# Properties predicted by machine learning for materials that may not exist (not first-principles results)

calcium bromide iodide (CaIBr) in No. 62
functional: ML-r2SCAN+rVV10
shear elastic modulus: 10 GPa

La2RhB2 in C2/m
functional: ML-r2SCAN
plasma frequency ω$_{p}$: 2.6 eV